formula  symmetry  system  theory  remark  charge-state transition level (0/+) referenced to the VBM [eV]
monoclinic Cu2MgIn2S5 (copper magnesium indium sulfide)  Cm, monoclinic  In-on-Mg antisite  ML-HSE06 hybrid DFT  further charges may be stable  1.25